Approximate values from a learned model for materials that may not exist.

ML-hybrid DFT (HSE06) gives hexagonal Fe6Ge4Si2W (P6/mmm) an estimated electronic band gap of 0.00 eV.
ML-hybrid DFT (HSE06) predicts that triclinic I9O11V10 (P1) has an estimated electronic band gap of 1.17 eV.
ML-hybrid DFT (HSE06) gives monoclinic F7S2SbSm2Sr (P21/c) (remark: 4f levels left out) an estimated electronic band gap of 3.00 eV.
ML-hybrid DFT (HSE06) predicts that cubic AgF6NaRb2 (Fm-3m) has an estimated electronic band gap of 2.80 eV.
ML-hybrid DFT (HSE06) gives orthorhombic C3HgKN3O3 (Pnma) an estimated electronic band gap of 4.82 eV.
ML-hybrid DFT (HSE06) gives SrMgVF6 (C2/c) an estimated electronic band gap of 3.71 eV.
ML-hybrid DFT (HSE06) gives SrSbAsS4 (C2/m) an estimated electronic band gap of 2.05 eV.
ML-hybrid DFT (HSE06) gives Ba3Ir4Ga4 (I-43m) an estimated electronic band gap of 0.00 eV.
ML-GW (G₀W₀@r2SCAN) gives KErS2 (R-3m) (remark: 4f levels left out) an estimated electronic band gap of 4.13 eV.
ML-GW (G₀W₀@r2SCAN) gives monoclinic Fr2S4Si (C2/m) an estimated electronic band gap of 4.71 eV.
ML-hybrid DFT (HSE06) predicts that V4SiSe4S4 (F-43m) has an estimated electronic band gap of 1.14 eV.
ML-hybrid DFT (HSE06) gives Rb6Ta2Po6SeS (I-4) an estimated electronic band gap of 1.78 eV.
ML-hybrid DFT (HSE06) gives orthorhombic Cr2O6RaV (Pnma) an estimated electronic band gap of 3.06 eV.
ML-hybrid DFT (HSE06) gives Li18Re4Ge6O35 (P21/c) an estimated electronic band gap of 3.53 eV.
ML-hybrid DFT (HSE06) predicts that trigonal PTa7Te12 (P-3m1) has an estimated electronic band gap of 0.00 eV.
ML-hybrid DFT (HSE06) gives monoclinic DyIn4O12Tm3 (P21) (remark: 4f levels left out) an estimated electronic band gap of 4.12 eV.
ML-hybrid DFT (HSE06) gives orthorhombic PrRbS14Sb9 (P212121) (remark: 4f levels left out) an estimated electronic band gap of 1.32 eV.
ML-GW (G₀W₀@r2SCAN) gives BaZnPF (P4/nmm) an estimated electronic band gap of 1.51 eV.
ML-hybrid DFT (HSE06) gives orthorhombic GaLiMg2S4 (Pmn21) an estimated electronic band gap of 4.38 eV.
ML-hybrid DFT (HSE06) predicts that triclinic B4CdO8Zn (P1) has an estimated electronic band gap of 5.62 eV.
ML-hybrid DFT (HSE06) gives triclinic C13H11NO (P-1) an estimated electronic band gap of 3.46 eV.
ML-hybrid DFT (HSE06) gives BaZrSb2O6 (P-3m1) an estimated electronic band gap of 3.67 eV.
ML-hybrid DFT (HSE06) gives monoclinic Cu2O11Ta4 (P21/c) an estimated electronic band gap of 2.62 eV.
ML-hybrid DFT (HSE06) predicts that triclinic As7Cs6KS15Si (P1) has an estimated electronic band gap of 2.76 eV.